Surrogate-model predictions

Compound & Space group & Case & Theory & Remark & Result \\
\hline
wurtzite BeO & P63mc & complex of fluorine substituting for oxygen and substitutional zirconium on the beryllium sublattice & surrogate HSE06 & shallow levels aren't counted & transition level below conduction band (+1/-1) 2.8 eV \\
C & Fd-3m & germanium at a carbon site next to a vacancy on the carbon site & ML-HSE06 & shallow levels aren't counted & energy of the +1/0 transition below the conduction band bottom 5 eV \\
quartz-type GeO2 & - & nearest-neighbour pair of S on the O sublattice and substitutional Mo on the Ge site & ML-predicted HSE06 & shallow levels aren't counted & transition level below conduction band (+3/+2) 5.26 eV \\
bixbyite Y2O3 & - & Cl on O's site next to N on O's site & ML-HSE06 & shallow levels aren't counted & transition level below conduction band (+1/0) 3.45 eV \\
α-quartz SiO2 & - & C in place of one O atom next to a Si vacancy & ML-predicted HSE06 & shallow levels aren't counted & charge transition level (+1/0) below the conduction band minimum 3.94 eV \\
monoclinic ZrO2 & - & nearest-neighbour pair of one Sr atom in place of a host Zr atom and an extra Cu atom between lattice sites & surrogate HSE06 & shallow levels aren't counted & transition level below conduction band (+1/0) 4.24 eV \\
polar orthorhombic HfO2 & - & first-neighbour pair formed by one Ti atom in place of a host Hf atom and substitutional B on the Hf site & ML-HSE06 & shallow levels aren't counted & +2/+1 transition level relative to the CBM (downward) 5.55 eV \\
Si & - & complex of substitutional S and vanadium in an interstitial position & ML-DFT-HSE06 & shallow levels aren't counted & donor ionization energy (+/0) 0.22 eV \\
CaF2 & Fm-3m & Re_Ca-Sb_Ca pair & ML-estimated HSE06 & shallow levels aren't counted & transition level below conduction band (+2/0) 3.66 eV \\
gallium nitride & - & defect pair of an interstitial vanadium atom and sulfur substituting for nitrogen & estimated HSE06 & shallow levels aren't counted & (+2/+1) level's depth below the conduction band minimum 0.91 eV \\
hexagonal La2O3 & - & complex of P occupying one O site and the N interstitial at nearest-neighbour separation & estimated HSE06 & shallow levels aren't counted & 0/-2 transition level relative to the CBM (downward) 1.95 eV \\
bixbyite In2O3 & - & nearest-neighbour configuration of substitutional Hf on the In site and B occupying one In site & ML-estimated HSE06 & shallow levels aren't counted & E_C − ε(+2/+1) 2.19 eV \\